Ta4MnZr (P4/mmm) was studied in ML-r2SCAN, where its formation energy from the elements equals 0.02 eV atom⁻¹.